This document contains no calculations or measurements, only machine-learned estimates of what each named method would give. Some random noise has been added.

The table lists the ML-DFT-HSE06 defect binding energy (pair and separate parts all uncharged, positive means bound) for the nearest-neighbour configuration of a single P atom replacing S and the Si-on-W substitution in 1L WS2 as about 0.5 eV.
With ML-DFT-HSE06, the association energy (neutral pair from neutral constituents, positive if bound) for a pair made of Nb on the Zn site and Si on the O site in wurtzite ZnO is 2.45 eV.
[ML-DFT-HSE06] The binding energy of the complex (energy cost of separating the pair) for neutral pair from neutral constituents for a N–Ga defect pair (N(i)–Ga(Sn)) in rutile tin dioxide (#136) is 1.53 eV.
In ML-DFT-HSE06, the complex binding energy (neutral pair from neutral constituents, > 0 is attractive) associated with the Sb–Ru complex ($\mathrm{Sb_{Te}}$–$\mathrm{Ru_{Cd}}$) in cadmium(II) telluride is 1.8 eV.
ML-DFT-HSE06 puts the binding energy Eb for neutral defects (positive means attraction) for a defect pair of interstitial Ag and substitutional Hf in diamond (C) at about 1.98 eV.
For the pair binding energy (positive = bound) for neutral defects of O_Se-Cl_i in cubic zinc selenide, ML-DFT-HSE06 yields 2.3 eV.
Note on an overlayer of W(110) on molybdenum disilicide-type WSi2(101) with 14.2 Mn atoms per square nanometre at the buried interface (remark: this method has passed no lab check, and failed one on pairs that react): relaxed work of adhesion with ML-r2SCAN+rVV10 is about 5.28 J/m2.
We consider one Na atom in an interstitial position at the interface that Si(001) forms with TaIr3 (relaxed from COD 1538001) (remark: an idealized interface), for which the ML-DFT-r2SCAN solute segregation energy (energy with the dopant at its preferred interface site less that with it in the semiconductor) is -0.35 eV.
For the Au(111)/rhombohedral trifluoride-type AlF3(01-12) junction incorporating 4.2e14 atoms/cm² of N (remark: this method failed a lab check: a work of adhesion's change between two substrates), we find the ML-r2SCAN+rVV10 separation energy per unit area (after relaxation, impurity kept on the side that minimizes the energy) to be 0.4 J/m2.
The predicted binding energy of the complex (isolated defects minus complex) for neutral pair from neutral constituents for the Bi-Hf pair (Bi(Si)–Hfᵢ) in zinc-blende Si₀.₅Ge₀.₅ (an ordered alloy), using ML-DFT-HSE06, is 0.34 eV.
ML-DFT-HSE06 predicts the binding energy Eb (neutral pair from neutral constituents, positive means attraction) for Cl on Se's site next to interstitial Zr in 2H-WSe2 (P63/mmc) to be about 0.3 eV.
Based on ML-DFT-HSE06, the binding energy (positive if they attract) (between neutral defects) for a defect pair of a substitutional W dopant and a substitutional Re dopant in α-germanium is estimated at 1.7 eV.
The relaxed separation work that ML-r2SCAN+rVV10 assigns to Ti-terminated Mn5Si3-type Ti5Si3(10-11) coated with Pb(111), with B at 9.8 atoms per nm² at the boundary (remark: this method has passed no lab check, and failed one on pairs that react) is about 1.2 J/m2.
For a system consisting of a layer of Pd(111) on a substrate of rutile-type OsO2(110) with B at 3.3 atoms per nm² sandwiched between them (remark: this method has passed no lab check, and failed one on pairs that react), the ML-r2SCAN+rVV10 relaxed film-substrate work of separation is about 2.29 J/m2.
